Estimated by a model fitted to DFT

An yttrium–lithium defect pair (YHf–LiHf) in m-hafnium(IV) oxide was studied in estimated HSE06, where its binding energy E_b (Li_Hf′ + Y_Hf′ -> (Li_Hf–Y_Hf)′′, isolated defects minus complex) equals 0.31 eV. P on O's site next to interstitial H in α-Al2O3 (R-3c) was studied in ML-HSE06, where its binding energy E_b (neutral defects, isolated defects minus complex) equals 4.78 eV. A molybdenum–fluorine defect pair (MoGa–FN) in wurtzite gallium mononitride was studied in ML-predicted HSE06, where its binding energy E_b (F_N^{••} + Mo_Ga^{•} -> (F_N–Mo_Ga)^{•••}, isolated defects minus complex) equals -0.87 eV. Within ML-HSE06, a vacancy–iron defect pair (VAl–FeAl) in wurtzite aluminium nitride (P63mc) is found to have a binding energy E_b (Fe_Al^{×} + V_Al′′ -> (Fe_Al–V_Al)′′, isolated defects minus complex) of 0.4 eV.